Machine-learning estimates, not calculations

| Compound | Theory | Remark | W_sep [J/m^2] |
|---|---|---|---|
| HfRu(110) grown on CdF2(110) | ML-estimated r2SCAN+rVV10 | this method failed a lab check: work of separation | 2.52 |
| Ag2SO4(001) grown on Ba3MgNb2O9(0001) | ML-estimated r2SCAN+rVV10 | - | 1.19 |
| AlB2(0001) grown on Hf5Al3N(0001) | ML-estimated r2SCAN+rVV10 | - | 4.23 |
| NbP(103) grown on WC(10-10) | ML-estimated r2SCAN+rVV10 | - | 2.82 |